These calculated values have been blurred a little, so none is exact.

With the approximate r2SCAN (Ansatz, on VASP's structure, k points: 4) functional, the impurity segregation energy from the bulk for interstitial In in the amorphous film of an a-Ti₀.₅₀Ge₀.₅₀/Ge contact (site 3, 2 Ti and 8 Ge neighbors, sample 2) works out to about 0.21 eV.
Next is Si on C's site next to interstitial H in 4H-SiC (P63mc), where approximate hybrid DFT (HSE06) puts the metastable (-/0) CTL above the VBM at 1.2 eV.
[approximate HSE06 + spin-orbit coupling] The ΔΦBn for the Sb impurity occupying Si site 1 in layer 5 of an amorphous Ti₀.₅₀(Si,Ge)0.50 contact to Si₀.₅Ge₀.₅ (1 Ge and 3 Si neighbors, wide sample 2) is -0.49 eV.
Based on approximate hybrid DFT (HSE06), the energy of segregation to the interface from within Si₀.₇₅Ge₀.₂₅ for the Br interstitial at the interface between Si₀.₇₅Ge₀.₂₅ and the Si(110) substrate (areal density 1.19 × 10¹⁴ cm⁻²) (remark: another sort of site lies lower; the alloy is an ordered stand-in) is estimated at about -0.03 eV.
Approximate r2SCAN (VASP, unrelaxed, cutoff ev: 450, datasets: semicore, k points: 6) predicts the ΔΦBn for the Ga-on-Si defect in atomic layer 2 (site 2, next to 4 Si atoms) of the Si/amorphous Ti₀.₃₃Si₀.₆₇ junction, sample 4 to be about 0.43 eV.
For the band offset VBM(film) − VBM(substrate) of orthorhombic Rb₂P₃(001) with a tetragonal SnO₂(110) overlayer, approximate r2SCAN+rVV10 with HSE06 band edges yields -3.21 eV.
The approximate DFT (r2SCAN) number for the energy of segregation to the interface from within GaAs of the In₀.₂₅Ga₀.₇₅As/GaAs(001) heterostructure with an interfacial As atom replaced by P (areal density 1.56 × 10¹⁴ cm⁻²) is about -0.04 eV.
In the case of an As–H defect pair (As_Si–Hᵢ) in 4H-SiC, the (0/2+) CTL below the CBM from approximate hybrid DFT (HSE06) is about 1.70 eV.
For vacancy-assisted diffusion of substitutional Zr on W sites in W (Im3̄m, No. 229, bcc), the migration barrier in all three dimensions expected from approximate DFT (r2SCAN) is about 1.7 eV.
The band offset CBM(top layer) − CBM(bottom layer) for monolayer phosphorene stacked on monolayer HfS₃, according to approximate r2SCAN+rVV10 with HSE06 band edges, is about 0.31 eV.
With approximate hybrid DFT (HSE06), the binding energy Eb (positive if bound) for neutral defects for a Mo–vacancy defect pair (Mo_W–V_W) in 2H-WSe₂ (P6₃/mmc, No. 194) is -0.52 eV.
The table lists the approximate hybrid DFT (HSE06) (2-/-) CTL below the CBM for a Ca–Sr defect pair (Ca_La–Sr_La) in rhombohedral LaAlO₃ as 5.0 eV.
If approximate hybrid DFT (HSE06) is used for a F–F defect pair (F_O–F_O) in zircon-type HfSiO₄, the resulting binding energy Eb (positive if bound) for Fermi level at the valence band maximum is -0.36 eV.
